# Neural-network predictions

BaAg2SiO4 (I222), (011) surface, from the bulk band edges by ML-DFT (r2SCAN) => E_vac − E_VBM 3.23 eV
LaNb3O9 (#165) by ML-DFT (r2SCAN) => ε∞ 5.72
C3YO6 (#1) by ML-DFT (r2SCAN) => estimated band gap 3.41 eV
Er2(C2O4)(HPO3)2·4H2O (#2) by ML-hybrid DFT (HSE06) => ε∞ 2.51
Na2AuBi (#63) by ML-r2SCAN and r2SCAN+rVV10 => ε∞ 17.9
amorphous Ni58B23W19 by ML-DFT (r2SCAN) (remark: a learned potential made the glass) => density 11.36 g/cm3
BaAg3MoF15 (#11) by ML-r2SCAN+U => CBM effective mass 3.2 m_e
Sr2Pd2Zn (P3m1) by ML-DFT (r2SCAN) => ΔEf -0.57 eV per atom